Estimates from a network trained on simulations for materials that may not exist (not first-principles results):

We ran an ML model of a learned potential on non-crystalline Si0.08Sb0.13Se0.79 and found that its density is 4.3 g/cm³.
When amorphous Y58Si29Ta13 oxide is calculated with an ML model of a learned potential, the density is 4.9 g/cm³.
When amorphous Si20As8Te72 is calculated with an ML model of a learned potential, the density is 4.8 g/cm³.
We ran an ML model of a learned potential on amorphous Si76Al13Y11 oxide and found that its density is 2.5 g/cm³.